We used a machine-learned model to estimate what the named method would give for every value below; these are not calculations or measurements. Some random noise has been added.

The estimated HSE06 result for the complex binding energy for neutral pair from neutral constituents (positive means attraction) of In_{Si}-Sn_{Si} in zincblende Si0.5Ge0.5 (an ordered alloy) is 0.33 eV.
For the pairing energy (neutral defects, positive = bound) for a N-on-C substitution next to a Sr-on-Si substitution (N_C–Sr_Si) in 3C-silicon carbide, the estimated HSE06 value is 3.14 eV.
Estimated binding energy (positive if they attract) (between neutral defects) for a vacancy of O next to W on Ce's site in ceria (CeO2) (Fm-3m) (estimated HSE06): 0.6 eV.
With estimated HSE06, the complex binding energy for neutral pair from neutral constituents (positive = bound) for an As-site vacancy paired with the Ti interstitial in zinc-blende boron arsenide is 3.9 eV.
The estimated r²SCAN data give the segregation energy per atom (most stable interface position minus a position inside the semiconductor) for interstitial Cr at the interface of silicon (100) with an overlayer of dimolybdenum boride (remark: an idealized interface) as -1.8 eV.
The value we adopt for the estimated r²SCAN segregation energy per dopant atom of a single Ti interstitial at the plane of contact between NbCrN and silicon (100) (remark: an idealized interface) is -2.44 eV.
The estimated r²SCAN value of the segregation energy (negative when the best interface site is more stable than a site inside the semiconductor) for the Hf_i defect at an interface site in the sodium (bcc)/silicon (100) stack (remark: an idealized interface) is -1.6 eV.
For B on Be's site next to interstitial S in wurtzite BeO (P63mc), the estimated HSE06 pairing energy (> 0 is attractive) for neutral defects is 5.58 eV.
For a system consisting of the Sc–Ag complex ($\mathrm{Sc_{Hf}}$–$\mathrm{Ag_{i}}$) in hafnon (HfSiO$_4$), the estimated HSE06 pair binding energy (energy cost of separating the pair) for neutral pair from neutral constituents is 6.2 eV.
[estimated HSE06] The interstitial trapping energy for the defect in silicon-I made by adding a single H interstitial to a vacant site bordered by four Sb in substitutional positions (remark: all defects neutral) is 1.1 eV.
Applied to an interstitial Sc atom at the interface of cobalt on germanium (110) (remark: an idealized interface), estimated r²SCAN gives the energy of segregation (dopant at the optimal interface site minus dopant in the semiconductor) as about -3.7 eV.
When the Hf–Li complex (Hf(i)–Li(i)) in zincblende indium(III) phosphide is treated with estimated HSE06, the binding energy (positive if they attract) (between neutral defects) is 0.41 eV.
Method: estimated HSE06; property: vacancy-dopant cluster binding energy (amount by which the neutral cluster lies below all its isolated neutral parts); structure: the vacancy-dopant cluster Zn2S2V in Ge; value: 6.26 eV.
With exchange and correlation described by estimated r²SCAN, the interface segregation energy (referenced to the dopant inside the semiconductor, negative if the best interface site attracts it) for the Au_i defect at the interface that silicon (111) forms with V3Ge (remark: an idealized interface) is -2.4 eV.
At the estimated HSE06 level, the binding energy (neutral defects, > 0 is attractive) for vanadium on Si's site next to interstitial Cu in zinc-blende SiGe (F-43m, an ordered alloy) is about 0.7 eV.
The short answer is that the estimated r²SCAN segregation energy per dopant atom for the P-on-Si substitution placed at the ytterbium-on-silicon (100) interface (remark: an idealized interface) is -1.3 eV.
